ML estimates for real and hypothetical materials.

1. Ge1 Rh3 Sr2 [R$\bar{3}$m]: ML-r2SCAN lightness in the CIE L*a*b* color space 81